A fitted model's guesses for real and hypothetical materials

## AuSb3 (R-3m), (10-14) slab
ML-r2SCAN+rVV10 results
work function Φ: 4.5 eV

## Cr3Cu (Pm-3n), (111) surface
ML-r²SCAN results
work function Φ: 4.0 eV

## SiTi4 (Imma), (114) slab
ML-r²SCAN results
work function Φ: 3.9 eV

## GeLu2Sc6Si3Te4 (C2/c), (10-1) slab
ML-r2SCAN+rVV10 results
work function Φ: 4.1 eV

## Si2Zr5 (C2/c), (311) slab
ML-r²SCAN results
work function Φ: 3.7 eV

## Ge5Mg4Rh9 (R-3m), (10-11) slab
ML-r²SCAN results
work function Φ: 4.0 eV

## CuLa2O4 (I4/mmm), (103) slab
ML-r²SCAN results
work function Φ: 4.9 eV

## Hf3Rh (P63/mmc), (0001) slab
ML-r²SCAN results
work function Φ: 4.1 eV

## Fe8Mo5N8 (Fm-3m), (211) slab
ML-r²SCAN results
work function Φ: 4.2 eV

## Mg2Pt3Rh8Y18Zn15 (Cmmm), (001) slab
ML-r2SCAN+rVV10 results
work function Φ: 3.5 eV

## Co5CuV2 (P4/mmm), (103) slab
ML-GGA-PBEsol results
work function Φ: 4.9 eV

## AlMg2NSc (P4/mmm), (110) slab
ML-r²SCAN results
work function Φ: 3.2 eV